Surrogate-model predictions

4H-SiC, S at a site normally held by C immediately neighbouring W occupying one Si site / ML-HSE06 / binding energy of the complex formed via S_C(+2) + W_Si(0) → S_C–W_Si(+2): 0.83 eV
α-Al2O3, first-neighbour pair formed by substitutional W on the Al site and K at an interstitial site / ML-estimated HSE06 / fixed-charge binding energy (q = +4): -1.01 eV
monoclinic HfO2, single As atom replacing Hf adjacent to one Mg atom in place of a host Hf atom / surrogate HSE06 / binding energy (positive if they attract) (Fermi level at the conduction band's bottom): -0.9 eV
diamond cubic Si, Ag_Si substitutional defect immediately neighbouring one Be atom in place of a host Si atom / ML-predicted HSE06 / binding energy (positive if they attract) (Ag_Si(0) + Be_Si(-2) → Ag_Si–Be_Si(-2)): 0.73 eV